Estimates for ideal, clean interfaces

1. rhombohedral PdCoO2(0001) on top of trigonal SnSe2(0001): surrogate r2SCAN+rVV10 (remark: this method failed a lab check: work of separation) interface separation energy 2.62 J m-2
2. tetragonal V3B2(201) on top of cubic VFeSb(110): surrogate r2SCAN+rVV10 (remark: this method failed a lab check: work of separation) interface separation energy 4.49 J m-2
3. Fm-3m LaS(100) on Fd-3m LiGa(110): surrogate r2SCAN+rVV10 interface separation energy 1.11 J m-2
4. cubic LaB6(111) on top of hexagonal CuS(0001): surrogate r2SCAN+rVV10 interface separation energy 1.32 J m-2
5. I41md TaAs(001) on R-3m LaCuO2(11-20): surrogate r2SCAN+rVV10 (remark: this method failed a lab check: work of separation) interface separation energy 1.65 J m-2
6. Pt3Sn(111)/HfSi2(111) (C49 structure): surrogate r2SCAN+rVV10 (remark: this method has passed no lab check, and failed one on pairs that react) work of interfacial separation per unit area 3.23 J m-2
7. Pm-3m YMg(111) on Fd-3m HfW2(111): surrogate r2SCAN+rVV10 interface separation energy 4.29 J m-2
8. Pm-3m SrMg(111) on P6/mmm YCu5(10-10): surrogate r2SCAN+rVV10 interface separation energy 2.17 J m-2
9. body-centered cubic V(110) on top of monoclinic Ta2O5(100): surrogate r2SCAN+rVV10 (remark: this method failed a lab check: work of separation) interface separation energy 2.75 J m-2
10. cubic Co2MnSi(110) on top of orthorhombic ZrGe2(010): surrogate r2SCAN+rVV10 interface separation energy 3.26 J m-2
11. hexagonal C(0001) on top of ε-GaSe(0001): surrogate r2SCAN+rVV10 (remark: this method failed a lab check: work of separation) interface separation energy 0.29 J m-2
12. cubic HfRu(100) on top of TiO2(101) (P42/mnm): surrogate r2SCAN+rVV10 (remark: this method failed a lab check: work of separation) interface separation energy 3.45 J m-2
13. tetragonal Hf2Ge(101) on top of cubic RbI(100): surrogate r2SCAN+rVV10 (remark: this method failed a lab check: work of separation) interface separation energy 0.53 J m-2
14. fcc Cu(100) on top of cubic BaSe(100): surrogate r2SCAN+rVV10 (remark: this method failed a lab check: work of separation) interface separation energy 0.91 J m-2
15. cubic BaMoO3(111) on top of orthorhombic YSi(010): surrogate r2SCAN+rVV10 interface separation energy 1.64 J m-2
16. Pb(001)/SnO2(100) (rutile structure): surrogate r2SCAN+rVV10 (remark: this method failed a lab check: a work of adhesion's change between two substrates) work of interfacial separation per unit area 0.69 J m-2
17. tetragonal BaNb4O6(001) on top of inverse perovskite Ti3AlN(111): surrogate r2SCAN+rVV10 interface separation energy 2.43 J m-2
18. P6/mmm ZrB2(10-11) on I4/mmm Y2BiO2(101): surrogate r2SCAN+rVV10 interface separation energy 1.44 J m-2
19. Zn(0001) on NbC(110) (rock salt structure): surrogate r2SCAN+rVV10 (remark: this method has passed no lab check, and failed one on pairs that react) work of interfacial separation per unit area 2.6 J m-2
20. tetragonal Nb4N5(100) on top of face-centered cubic Pt(100): surrogate r2SCAN+rVV10 interface separation energy 3.25 J m-2
21. orthorhombic LaRh(010) on top of L12 VRh3(110): surrogate r2SCAN+rVV10 interface separation energy 3.18 J m-2
22. R-3m RbLuSe2(0001) on P63mc CdS(11-20): surrogate r2SCAN+rVV10 interface separation energy 0.35 J m-2
23. face-centered cubic Al(110) on top of ilmenite-type CaSnO3(01-12): surrogate r2SCAN+rVV10 (remark: this method failed a lab check: work of separation) interface separation energy 1.63 J m-2
24. cubic RuAl(110) on top of CaF2-type NiSi2(110): surrogate r2SCAN+rVV10 interface separation energy 4.09 J m-2